Estimates, from a fitted model

# ML-estimated smallest direct gap [eV]; ML-estimated formation enthalpy per atom [eV atom⁻¹]; ML-estimated volume per atom [Å³ per atom]; ML-estimated heat conductivity [W/(m K)]
Mg3PN 2.17 -0.9 14.61 6.7
CaH7N3 4.58 -0.45 9.34 3.93
AsC 2.71 0.36 14.45 70
N2Na2Pd 1.83 -0.15 14.06 5.2
Cs2AgNdBr1.09I4.91 3.27 -1.6 42.2 0.272
NaSe3SrTm 3.44 -2.0 26.3 1.91
AgGeSe3Y 1.72 -1.0 23.9 0.75
Cl8SSr2 4.30 -1.7 26.9 0.79
GaNiSe3 1.14 -0.56 21.4 3.68
CsFeO2 3.64 -1.8 18.61 3.13
CuErSe3V 0.93 -1.2 20.3 1.52
Pt0.97S1.9Se0.1 1.33 -0.36 18.43 36.4
K2Re3Ge2As9 0.93 -0.23 23.4 2.35
GaSe0.8S0.2 2.29 -0.9 23.7 9.2
CCa5Ge2O11 6.18 -2.8 13.42 2.03
Ca0.58Sr0.42TiO3 3.93 -3.5 11.57 3.31
Sr0.5Ba0.5Al2C2 1.95 -0.33 14.98 6.9
BaCuHoSe3 2.14 -1.8 25.5 1.17
AsCuGeS 1.23 -0.25 20.0 4.55
Ba4Gd3P7Zn2 1.06 -1.3 26.0 1.14
O4RuTi 1.02 -2.2 10.54 7.3
MgPrSe3 1.73 -1.7 24.6 1.02
SrHfBr2 (P4/nmm) 1.67 -1.7 28.9 1.40
Ge0.81Sn0.19 0.48 0.02 24.5 7.6